ML estimates for real and hypothetical materials (not calculations)

When Ge at the Al position in rhombohedral ordered Ga1.5Al0.5O3 in R-3 is calculated with ML-r2SCAN with HSE06 band edges (remark: further charges may be stable), the transition level above valence band (+1/0) is 5.16 eV.

When Si at the N position in cubic Mg6SbPN2 in Fm-3m is calculated with ML-DFT-HSE06 (remark: further charges may be stable), the transition level above valence band (+1/0) is 0.56 eV.